# Output of a DFT surrogate for possibly hypothetical materials

Formula & Space group & System & Functional & Remark & Result \\
\hline
(210) RhAuBe$_{2}$ surface & Fm$\bar{3}$m & - & ML-DFT (r2SCAN) & - & workfunction 4.70 eV \\
Y$_{2}$CsBr$_{7}$ & Pnma & - & ML-hybrid DFT (HSE06) & - & predicted bandgap 4.95 eV \\
TaSiN glass (atomic ratio Ta:Si:N = 10:38:52) & - & - & ML-DFT (r2SCAN) & a learned potential made the glass & mass density (ρ) 4.89 g cm⁻³ \\
Nb$_{3}$Ru/HfO$_{2}$ gate stack, interfacial oxygen 2 nm⁻² & - & - & ML-DFT (r2SCAN) & a learned potential made the glass & unrelaxed W$_{sep}$ 3.27 J m-2 \\
Zn$_{2}$AlInTe$_{5}$ & P3$_{2}$21 & - & ML-r2SCAN+rVV10 & - & average electron effective mass 0.35 m_0 \\
Ta–La–O glass (20.6 at.% Ta, 11.1 at.% La and 68.3 at.% O) & - & - & ML-r2SCAN+rVV10 & a learned potential made the glass & ΔE$_{form}$ -3.33 eV/atom \\
HfH$_{2}$/SiGe(100) Schottky junction & - & - & ML-DFT (r2SCAN) & - & interface energy 0.99 J m-2 \\
Mo & - & dilute Sb impurity & ML-DFT (r2SCAN) & - & enthalpy of solution from the pure element 0.73 eV \\
SrO(001)–Ru(0001) interface & - & - & ML-r2SCAN+rVV10 with HSE06 band edges & - & electron injection barrier 2.47 eV \\
SnSeS glass (atomic ratio Sn:Se:S = 18:46:36) & - & - & ML-r2SCAN+rVV10 & a learned potential made the glass & Young's modulus of elasticity 14.9 GPa \\
crystalline Zr$_{3}$WC$_{4}$/SiO$_{2}$ gate stack & - & - & ML-DFT (r2SCAN) & a learned potential made the glass & unrelaxed W$_{sep}$ 1.04 J m-2 \\
Be$_{2}$Ge$_{2}$As$_{3}$P & C2 & S$_\text{P}$ & ML-r2SCAN with HSE06 band edges & further charges may be stable & (0/+) charge transition level above the VBM 0.97 eV \\